This document contains no calculations or measurements, only machine-learned estimates of what each named method would give. Some random noise has been added.

Next is Li(110)/AlN(11-20) with Zr at a coverage of 0.33 ML between film and substrate (remark: not checked against measurements), where ML-r²SCAN puts the relaxed separation work at about 1.8 J/m².
Our ML-HSE estimate of the pair stabilization energy (energy saved by combining two neutral defects into a neutral complex) for a single Y atom replacing W next to a vacancy left by a missing W atom in single-layer WS2 is about 0.63 eV.
Applied to a sulfur–ruthenium defect pair (Sᵢ–Ruᵢ) in GaAs, ML-HSE gives the pairing energy (neutral pair from neutral constituents, positive means attraction) as 1.3 eV.
The solute segregation energy (energy with the dopant at its preferred interface site less that with it in the semiconductor) that ML-r²SCAN assigns to the NbRh3 (relaxed from COD 1539040)/Si(001) interface with a substitutional Bi atom (remark: an idealized interface) is -1.26 eV.
For reference, the ML-r²SCAN segregation energy (negative when the best interface site is more stable than a site inside the semiconductor) for Ni at an interstitial site at the Ni2Si (Co2Si type)/SiGe(110) interface (remark: an idealized interface) is -1.6 eV.
Going by ML-r²SCAN, the segregation energy (best interface site versus semiconductor bulk, negative values favour pile-up) for substitutional Bi on the Si site at an interface site in the amorphous Sc0.9Al0.1O1.5/Si(001) stack (remark: an idealized interface; a learned potential made the glass) should be -0.2 eV.
Note on a Cl–vacancy defect pair (ClO–VHf) in hafnon (HfSiO4): pair binding energy (positive if bound) for neutral defects with ML-HSE is about 7.5 eV.
For the NiAl(110)/TiO2-terminated SrTiO3(001) junction incorporating B at a dose of 2.2e14 cm^-2 (remark: this method failed a lab check: a work of adhesion's change between two substrates), we find the ML-r²SCAN+rVV10 relaxed separation work (lower of the values for leaving the impurity on the film or on the substrate) to be about 1.7 J/m².
ML-HSE | the Al-W pair (Al_{i}–W_{Ge}) in α-germanium | binding energy (neutral pair from neutral constituents, energy released on pairing) | about 2.2 eV
Note on Al at a substitutional site complexed with a Ru interstitial defect (Al_Ge–Ru_i) in Ge: binding energy (positive if they attract) (between neutral defects) with ML-HSE is 1.4 eV.
For C on Si's site next to interstitial N in diamond cubic Si (Fd-3m), the complex binding energy for neutral defects (positive = bound) expected from ML-HSE is about 0.5 eV.
Applied to an interface holding B at 2.7 atoms per nm² between Au(111) and polar orthorhombic hafnia-type ZrO2(110) (remark: not checked against measurements), ML-r²SCAN gives the separation energy per unit area (after relaxation, impurity kept on the side that minimizes the energy) as 1.1 J/m².
With the ML-HSE functional, the binding energy (positive if they attract) (between neutral defects) for a vacancy of Be next to Zr on Be's site in wurtzite BeO (P63mc) works out to 8.1 eV.
Property: binding energy E_b (energy cost of separating the pair) for neutral defects; system: a complex of interstitial vanadium and a substitutional C impurity in Ge; ML-HSE value: about 1.24 eV.
At the ML-r²SCAN level, the interfacial segregation energy (energy at the preferred interface site, taking the semiconductor interior as zero) for substitutional In in the interfacial region of TiGe2/Si(111) (remark: an idealized interface) is -1.5 eV.
With ML-HSE, the interstitial trapping energy for the C3V cluster in α-germanium after capturing the Ni_i defect (remark: all defects neutral) is about 2.7 eV.
Note on a film of Ag(001) on MgF2(110) with O at a coverage of 0.83 ML at the interface (remark: not checked against measurements): film-substrate work of separation (including relaxation, with the impurity remaining on the surface where it is more stable) with ML-r²SCAN is 0.68 J/m².
